# Estimates from a network trained on simulations for real and hypothetical materials (not calculations)

We ran ML-DFT (r2SCAN) on the interface between Nb<sub>3</sub>V and a-SiO<sub>2</sub> (remark: a learned potential made the glass) and found that its work per unit area to separate the interface without relaxation is 2.34 J m-2. When WB(001)/LaCuOSe(101) is calculated with ML-r²SCAN+rVV10 with HSE06 band edges (remark: this method failed a lab check), the n-SBH is 1.69 eV. We ran ML-r²SCAN+rVV10 on As<sub>7</sub>Dy<sub>8</sub>Fe<sub>4</sub>N<sub>7</sub> in #157 and found that its bulk modulus K is 111 GPa. We ran ML-DFT (r2SCAN) on the interface between crystalline RuNiN<sub>2</sub> and a-Al<sub>2</sub>O<sub>3</sub> (remark: a learned potential made the glass; this method failed a lab check) and found that its EWF is 4.36 eV. We ran ML-DFT (r2SCAN) on amorphous Si66Y22B12 oxynitride with 35% N (remark: a learned potential made the glass) and found that its static dielectric constant ε<sub>0</sub> is 8.6. When Ga<sub>2</sub>GeTe in #122 (at 300 kelvin) is calculated with ML-r²SCAN+rVV10, the lattice thermal conductivity without isotope scattering is 11.1 W/(m·K). When Al0.4375Ga0.5625Sb/In0.9375Ga0.0625As0.25P0.75 on ZnSe0.3125Te0.6875(110) is calculated with ML-HSE06 + spin-orbit coupling (remark: this method failed a lab check), the valence band discontinuity ΔE<sub>v</sub> (positive if higher in Al<sub>0.4375</sub>Ga<sub>0.5625</sub>Sb) is 0.94 eV. When Fm-3m TaN(100) on Pnma CaH2(100) is calculated with ML-r²SCAN+rVV10 with HSE06 band edges (remark: this method failed a lab check), the n-SBH is 1.03 eV. We ran ML-r²SCAN+rVV10 on Al<sub>32</sub>Ga<sub>16</sub>Se<sub>52</sub> glass (remark: a learned potential made the glass) and found that its ΔE<sub>f</sub> is -0.80 eV per atom. When P-31m SrSb2O6(11-20) on Pm-3m CsPbCl3(100) is calculated with ML-r²SCAN+rVV10 (remark: this method failed a lab check), the ideal work of separation is 0.73 J m-2. We ran ML-r²SCAN+U on CoLaO<sub>6</sub>Te in #163 (at 300 kelvin) and found that its lattice thermal conductivity without isotope scattering is 9.0 W/(m·K). We ran ML-hybrid DFT (HSE06) on Ca<sub>2</sub>GeS<sub>4</sub> in #62 and found that its estimated electronic band gap is 3.72 eV. We ran ML-r²SCAN+rVV10 on BaNb<sub>7</sub>O<sub>9</sub>(001)/HfSiO<sub>4</sub>(110) (remark: this method failed a lab check) and found that its ideal work of separation is 0.71 J m-2. We ran ML-r²SCAN, quasi-harmonic to first order on FeGe<sub>2</sub> (iron digermanide) in #8 and found that its r²SCAN orientation-averaged coefficient of linear thermal expansion at room temperature is 14.8 10⁻⁶/K. We ran ML-r²SCAN+rVV10 on Dy(0001)/Ba<sub>4</sub>Ta<sub>2</sub>O<sub>9</sub>(0001) (remark: this method failed a lab check) and found that its ideal work of separation is 0.97 J m-2. We ran ML-r²SCAN with HSE06 band edges on a missing Si atom (V<sub>Si</sub>) in O<sub>10</sub>Si<sub>3</sub>SrY<sub>2</sub> in #2 (at the defect's most favorable μ limit) (remark: further charges may be stable) and found that its formation energy ΔE<sub>f</sub> with the Fermi level at the center of the bandgap is 3.76 eV. We ran ML-r²SCAN+rVV10 on Zn4HfN4 in C2/c and found that its hole effective mass m<sub>h</sub>* is 1.21 m₀. When CrCsSe in #129 is calculated with ML-r²SCAN+rVV10, the E<sub>f</sub> is -0.83 eV per atom. We ran ML-r²SCAN+rVV10 on Cs<sub>2</sub>Rb<sub>3</sub>KCl<sub>6</sub> in C2/c and found that its hole effective mass m<sub>h</sub>* is 6.0 m₀. We ran ML-r²SCAN+rVV10 with HSE06 band edges on C2/m NbSb2(001) on I41/amd YVO4(100) (remark: this method failed a lab check) and found that its n-SBH is 0.35 eV. When Pna21 MgGeN2(010) on R-3m Bi2GeTe4(0001) is calculated with ML-r²SCAN+rVV10 (remark: this method failed a lab check), the ideal work of separation is 0.37 J m-2. When interstitial N (N<sub>i</sub>) in Ca<sub>5</sub>Ge<sub>2</sub>N<sub>6</sub> in #15 is calculated with ML-r²SCAN with HSE06 band edges (remark: further charges may be stable), the (0/+) level relative to the valence band maximum is 1.09 eV. We ran ML-r²SCAN+rVV10 on C<sub>9</sub>H<sub>16</sub>B<sub>9</sub>CoP<sub>2</sub> in #2 and found that its hole effective mass m<sub>h</sub>* is 9.6 m₀. We ran ML-r²SCAN+rVV10 on the (100) surface of ordered BaSnSb<sub>1.5</sub>As<sub>0.5</sub> in #5 (from the bulk band edges) and found that its ionization energy is 4.11 eV. We ran ML-DFT (r2SCAN) on the (0001) surface of Al<sub>2</sub>Mn<sub>3</sub>ScSi<sub>6</sub> in #187 and found that its vacuum work function is 4.24 eV. When (Al<sub>2</sub>O<sub>3</sub>)<sub>0.274</sub>(SiO<sub>2</sub>)<sub>0.471</sub>(CaO)<sub>0.255</sub> glass is calculated with ML-r²SCAN+rVV10 (remark: a learned potential made the glass), the modulus of elasticity in tension is 87 GPa. We ran ML-hybrid DFT (HSE06) on a La-for-Ba substitution (La<sub>Ba</sub>) in BaSiSr in #62 (remark: further charges may be stable) and found that its (0/+) level relative to the valence band maximum is 0.53 eV. When P21/m Nb2Se3(10-1) on F-43m SiC(110) is calculated with ML-r²SCAN+rVV10 (remark: this method failed a lab check), the ideal work of separation is 0.80 J m-2. We ran ML-r²SCAN with hybrid band edges on a-Si<sub>0.8</sub>Ga<sub>0.2</sub>O<sub>0.76</sub>N<sub>0.76</sub> on a GaN substrate (remark: a learned potential made the glass; this method failed a lab check) and found that its conduction band discontinuity ΔE<sub>c</sub> (positive if higher in Si<sub>0.8</sub>Ga<sub>0.2</sub>O<sub>0.76</sub>N<sub>0.76</sub>) is 2.41 eV. We ran ML-DFT (r2SCAN) on the (010) surface of MnS2 in Pnnm and found that its vacuum work function is 5.49 eV. When amorphous Ta73Ba27 oxide is calculated with ML-r²SCAN with HSE06's shift (remark: a learned potential made the glass; this method failed a lab check), the estimated E<sub>Tauc</sub> is 4.89 eV. When the (01-12) surface of Al<sub>2</sub>Co<sub>4</sub>MnSc in #166 is calculated with ML-DFT (r2SCAN), the vacuum work function is 4.02 eV.